This document contains no calculations or measurements, only machine-learned estimates of what each named method would give. Some random noise has been added.

For a single Au interstitial at the plane of contact between PdGa (relaxed from COD 8103055) and Si(111) (remark: an idealized interface), the ML-estimated r2SCAN interfacial segregation energy is -2.11 eV.
The ML-estimated HSE06 value of the binding energy for SiGe, ordered as zinc blende (the real alloy is random) with a single Fe atom replacing Ge sitting right next to the H_i defect (remark: all defects neutral) is 2.0 eV.
With exchange and correlation described by ML-estimated r2SCAN, the relaxed separation work for the Ni(111)/tetragonal zirconia-type ZrO2(001) junction incorporating 0.20 ML of Al (remark: not checked against measurements) is 1.29 J/m².
In this work, the film-substrate work of separation (including relaxation, with the impurity remaining on the surface where it is more stable) for a film of Ag(111) on Mo-ended Mo2B(001) (CuAl2 structure) with 1.4e15 Ti atoms per square centimetre at the interface (remark: this method has passed no lab check, and failed one on pairs that react) at the ML-estimated r2SCAN+rVV10 level is 3.4 J/m².
The sequential binding energy (energy with which the preformed neutral cluster holds one further neutral interstitial) that ML-estimated HSE06 assigns to an interstitial Ti atom added to a vacant site bordered by one Sb in substitutional positions in Ge is 2.6 eV.
Modelling a vacancy with one Bi and one N on neighbouring lattice sites in Si (Fd-3m) with ML-estimated HSE06, one finds that the total neutral-cluster binding energy is 4.3 eV.
